ZrTe₂ contact to 1L ZrS₂ by ML-r²SCAN+rVV10 with HSE06 band edges (remark: this method failed a lab check) → barrier height ΦBn 0.3 eV
YGa₇Sb₈O₃₂ (Fdd2), (1 1 3) surface plane by ML-r²SCAN+rVV10 → E_vac − E_VBM 7.3 eV
BaCaYAg7Sn (P2/m) by ML-DFT (r2SCAN) → predicted energy gap 0.0 eV
Sn (100)–W₅Si₃ (101) (W5Si3 type) interface by ML-r²SCAN+rVV10 (remark: this method failed a lab check) → work of separation 2.2 J m-2